# Predictions of a model fitted to DFT for known or invented materials

The (001) face of ScMg<sub>2</sub>Au<sub>2</sub> (Pmmn) was studied in ML-r²SCAN, where its work function equals 3.48 eV.